A fitted model's guesses for possibly hypothetical materials (not calculations).

When the (001) face of SnCu (P4/ncc, tetragonal) is calculated with ML-RPBE, the surface energy γ is 0.41 J/m². When the (11-23) face of InHf3B2 (P6_3/mmc, hexagonal) is calculated with ML-r2SCAN+rVV10, the surface energy γ is 2.43 J/m².